Machine-learning estimates, not calculations

{"compound": "α-Al2O3", "system": "(Li_Al–Fe_Al) defect complex", "method": "surrogate HSE06", "binding energy for (Fe_Al-Li_Al)• from Fe_Al• + Li_Al× (energy released on pairing) [eV]": 0.81}
{"compound": "4H-SiC", "space_group": "P63mc", "system": "(Sn_C–B_C) defect complex", "method": "surrogate HSE06", "binding energy for (B_C-Sn_C)× from B_C′ + Sn_C• (energy released on pairing) [eV]": 1.04}
{"compound": "monoclinic HfO2", "system": "(Ni_i–In_Hf) defect complex", "method": "ML-HSE06", "binding energy for neutral defects (energy released on pairing) [eV]": 3.32}
{"compound": "monoclinic ZrO2", "space_group": "P21/c", "system": "(V_Zr–Y_Zr) defect complex", "method": "ML-estimated HSE06", "binding energy for (Y_Zr-V_Zr)′′′ from Y_Zr′ + V_Zr′′ (energy released on pairing) [eV]": 0.07}
{"compound": "Si", "system": "(Cr_i–Ag_Si) defect complex", "method": "surrogate HSE06", "binding energy for (Ag_Si-Cr_i)• from Ag_Si× + Cr_i• (energy released on pairing) [eV]": 1.03}